Rough figures, taken from calculations and perturbed at random.

The approximate PBE0 functional places the Eb (energy cost of separating the pair) for (Ta_Hf–Y_Zr)^+ formed from Ta_Hf^+ + Y_Zr^0 for the (Ta_Hf + Y_Zr) complex in HfO4Zr (Pc, no. 7, ordered mixed crystal) at about 0.53 eV.
System: interstitial antimony diffusion in MgO (Fm-3m, no. 225, rock-salt, q=-1); functional: approximate HSE06 hybrid DFT; migration barrier in all three dimensions: 0.9 eV.
Entry for C on O's site next to Si on Al's site in α-Al2O3 (R-3c): approximate HSE06 hybrid DFT Eb (energy cost of separating the pair) for (C_O–Si_Al)^- formed from C_O^2- + Si_Al^+ = about 2.22 eV.
If approximate r2SCAN+rVV10 with HSE06 band edges is used for WS2/ZrSe3 bilayer, the resulting conduction band discontinuity ΔEc (positive if higher in WS2) is 0.67 eV.
With exchange and correlation described by approximate HSE06 hybrid DFT, the migration barrier in all three dimensions for interstitial silver diffusion in GeSi (F-43m, no. 216, ordered zinc-blende, q=+1) is about 0.4 eV.
For a system consisting of the Si/amorphous Mo0.33Si0.67 interface (sample 2) with Sn in place of Si at site 1 of layer 1 (neighboring atoms: 1 Mo and 4 Si), the approximate HSE06 + spin-orbit coupling dopant segregation energy referenced to the bulk is about -0.1 eV.
The approximate HSE06 hybrid DFT functional places the metastable (+/0) level's depth below the conduction band minimum for the (Vac_O + Vac_O) complex in rutile (O2Ti) (remark: sensitive to the host's soft mode) at about 0.32 eV.
